Estimates only: a machine-learned model predicted what each named method would give, and no value below is a calculation or measurement. Some random noise has been added.

The ML-estimated DFT-HSE06 binding energy (positive if they attract) (between neutral defects) for a vacancy of Hf next to Se on O's site in HfZrO4 (Pc, an ordered alloy) is 6.4 eV.
Q: What is the ML-estimated DFT-HSE06 defect binding energy (pair and separate parts all uncharged, positive means bound) for the nearest-neighbour configuration of substitutional carbon on the W site and one iron atom in place of a host W atom in WSe2 monolayer? A: 1.1 eV.
With ML-estimated DFT-HSE06, the binding energy (positive if they attract) (between neutral defects) for the complex formed by W in an interstitial position and a Cl atom occupying an O lattice site in anatase titanium(IV) oxide (I41/amd) is -0.5 eV.
The ML-estimated DFT-HSE06 value of the pair binding energy for neutral defects (positive = bound) for Ru on Al's site next to Y on Al's site in theta-Al2O3 (C2/m) is 0.7 eV.
Within the ML-estimated DFT-HSE06 approximation, the binding energy of the complex for neutral pair from neutral constituents (positive if bound) for the barium–fluorine complex (Ba_C–Fᵢ) in diamond (C) takes the value 2.09 eV.
The ML-estimated DFT-HSE06 functional places the association energy (neutral pair from neutral constituents, positive if bound) for interstitial Al next to interstitial Au in anatase TiO2 (I41/amd) at 1.8 eV.
We consider Ru_Cu-Te_O in cubic cuprous oxide (Pn-3m, #224), for which the ML-estimated DFT-HSE06 E_b (positive = bound) for neutral defects is 0.1 eV.
The ML-estimated DFT-HSE06 prediction for the binding energy of the complex (neutral pair from neutral constituents, positive means attraction) of the Li_i-Li_i complex in cubic zinc monosulfide is about 1.07 eV.
System: the Na–Ta complex (Na_i–Ta_Ge) in rutile germanium oxide; functional: ML-estimated DFT-HSE06; pairing energy (neutral pair from neutral constituents, > 0 is attractive): about 0.6 eV.
At the ML-estimated DFT-HSE06 level, the neutral-pair binding energy (positive when the pair is more stable than its separate neutral parts) for the zirconium adatom immediately neighbouring arsenic substituting for Mo in MoTe2 monolayer is 3.37 eV.
Note that the ML-estimated DFT-HSE06 binding energy (positive if they attract) (between neutral defects) for Cl on N's site next to interstitial Cr in h-BN (P63/mmc) is 2.5 eV.
The ML-estimated DFT-HSE06 prediction for the Eb (neutral pair from neutral constituents, isolated defects minus complex) of a complex of N substituting for O and the N interstitial in θ-aluminium oxide is about 2.7 eV.
